To the reader: each result here is what a machine-learned model estimates the named functional would give, not a calculation or measurement. Some random noise has been added.

The estimated r2SCAN+rVV10 prediction for the work of separation of the Cu(111)-on-La2SiO5(100) (X1 oxyorthosilicate structure) interface carrying Mn at a coverage of 1/4 ML (remark: this method failed a lab check: a work of adhesion's change between two substrates) is 1.53 J/m2.
If you need the complex binding energy (sum of the two neutral formation energies minus that of the neutral pair) for the nearest-neighbour pair of one Nb atom in an interstitial position and the Si_Hf substitutional defect in monoclinic HfO2, estimated HSE06 gives 3.3 eV.
Checked the estimated HSE06 defect-pair binding energy for Sn on the Si sublattice and a single Zn interstitial in adjacent positions in the orthorhombic Si2N2O lattice (remark: all defects neutral) and got 1.33 eV.
Here the segregation energy per atom (most stable interface position minus a position inside the semiconductor) for the Hf5Ga3/Si(001) interface with the Ag_i defect (remark: an idealized interface) is given by estimated r2SCAN as about -3.0 eV.
Density functional theory with estimated r2SCAN puts the relaxed interfacial work of separation for Pt-ended PtCoO2(0001) (delafossite structure) coated with Ir(111), with C at a coverage of 3/4 ML at the boundary (remark: not checked against measurements) at 4.3 J/m².
The estimated r2SCAN+rVV10 result for the relaxed work of adhesion of the Cu(111)/NiGe(210) (MnP structure) interface with an amount of Mn equivalent to 0.58 ML (remark: this method has passed no lab check, and failed one on pairs that react) is 3.3 J/m².
In the estimated r2SCAN description of ZrSi2 (C49) on Ge(110) with a single N interstitial at the interface (remark: an idealized interface), the segregation energy (minimum dopant energy over interface sites minus its energy within the semiconductor) is -3.2 eV.
The pairing energy (isolated neutral defects minus neutral pair, positive if bound) obtained with estimated HSE06 for the nearest-neighbour configuration of a single Ga vacancy and Cr occupying one Ga site in GaN (P63mc) is 1.9 eV.
Evaluating the pair dissociation energy (energy needed to split the neutral pair into isolated neutral defects) for TiO2 (P42/mnm) containing As substituting for O and the Cl interstitial as nearest neighbours with estimated HSE06 gives about 2.72 eV.
The predicted complex binding energy (sum of the two neutral formation energies minus that of the neutral pair) for substitutional Au on the Si site paired with As at a site normally held by Si at nearest-neighbour distance in SiGe (F-43m), using estimated HSE06, is 1.1 eV.
For the nearest-neighbour configuration of a single Sb atom replacing Ge and one Pd atom in place of a host Ge atom in SiGe, ordered as zinc blende (the real alloy is random) (remark: all defects neutral), the defect-defect binding energy expected from estimated HSE06 is about 1.5 eV.
For one Ru atom in an interstitial position added to a vacancy whose nearest neighbours include one As in Si, the interstitial binding energy (relative to the existing neutral cluster and a distant neutral interstitial, positive if bound) at the estimated HSE06 level of theory is 3.8 eV.
Q: What is the estimated r2SCAN interface segregation energy for substitutional P on the Si site at the junction of ScGa3 and Si(110) (remark: an idealized interface)? A: -0.6 eV.
Applied to the As4V cluster in Si after capturing the S_i defect (remark: all defects neutral), estimated HSE06 gives the binding energy of the added interstitial as 1.1 eV.
Within estimated r2SCAN+rVV10, the relaxed separation work (lower of the values for leaving the impurity on the film or on the substrate) for the W(110)/orthorhombic perovskite-type CaZrO3(001) interface after the addition of Cl at 1/2 monolayer coverage (remark: this method failed a lab check: a work of adhesion's change between two substrates) comes to 0.39 J/m2.
Estimated HSE06 | Zn at an interstitial site and F occupying one O site side by side in monoclinic ZrO2 | neutral-pair binding energy | 0.24 eV
The short answer is that the estimated HSE06 pair binding energy (neutral charge states, negative if unbound) for the Fe-on-Ge substitution and one O atom in place of a host Ge atom in adjacent positions in the Ge (Fd-3m) lattice is 1.5 eV.
